# Machine-learning estimates for real and hypothetical materials (not first-principles results)

compound & space group & theory & electron effective mass m* [m0] \\
\hline
C$_{14}$H$_{10}$O$_2$N$_2$Br$_2$ & P-1 & ML-r2SCAN+rVV10 & 4.7 \\